# Approximate values from a learned model for possibly hypothetical materials (not calculations)

ML-r2SCAN+rVV10 with HSE06 band edges run on PbS(100)/BeS(110) interface finished: valence band lineup (PbS measured from BeS) = 2.02 eV
ML-r2SCAN+rVV10 with HSE06 band edges run on Na2HgO2(001)/Rb2CaH4(001) interface, fit 2 finished: valence band lineup (Na2HgO2 measured from Rb2CaH4) = 0.25 eV
ML-r2SCAN+rVV10 with HSE06 band edges run on WS2(0001)/MnTiO3(0001) interface finished: valence band lineup (WS2 measured from MnTiO3) = 0.04 eV
ML-r2SCAN+rVV10 with HSE06 band edges run on K2PtCl6(111)/CaTiO3(001) interface finished: valence band lineup (K2PtCl6 measured from CaTiO3) = -0.75 eV
ML-r2SCAN+rVV10 with HSE06 band edges run on Immm K2PtS2(001) on P-3m1 MgCl2(0001), fit 2 finished: valence band lineup (K2PtS2 measured from MgCl2) = 6.11 eV
ML-r2SCAN+rVV10 with HSE06 band edges run on ZnGa2O4(100)/K2PtS2(011) interface finished: valence band lineup (ZnGa2O4 measured from K2PtS2) = -3.18 eV
ML-r2SCAN+rVV10 with HSE06 band edges run on BP(110)/SiO2(100) (P4_12_12) interface finished: valence band lineup (BP measured from SiO2) = 3.36 eV
ML-r2SCAN+rVV10 with HSE06 band edges run on Bi2O2S(021)/TlInTe2(110) interface finished: valence band lineup (Bi2O2S measured from TlInTe2) = -1.21 eV